Estimated by a model fitted to DFT

crystal; method; remark; work per unit area to separate the interface into two free surfaces [J m-2]
Ti2O(01-11)/ZnAl2O4(100) interface; ML-predicted r2SCAN+rVV10; this method failed a lab check: work of separation; 3.2
I-43m Li3NbO4(110) on F-43m AlAs(110); ML-predicted r2SCAN+rVV10; -; 0.8
As2O5(100)/CuGaO2(01-12) interface; ML-predicted r2SCAN+rVV10; -; 1.4
MgO(100)/NiCl2(0001) interface; ML-predicted r2SCAN+rVV10; -; 0.4